Surrogate-model predictions

compound; method; remark; work of separation per unit area [J/m^2]
P6_3/mmc CaIn2P2(0001) with a Pnma BaCu2Se2(101) overlayer; estimated r²SCAN+rVV10; -; 1.5
Fm-3m LiCl(100) with a Cmc2_1 Gd3GaO6(110) overlayer; estimated r²SCAN+rVV10; -; 0.7
I4/mcm Mo2B(101) on P4/mmm CoPt(100); estimated r²SCAN+rVV10; -; 5.8
P-6m2 WN(0001) on Pnma Sr2Ge(001); estimated r²SCAN+rVV10; this method failed a lab check: work of separation; 2.8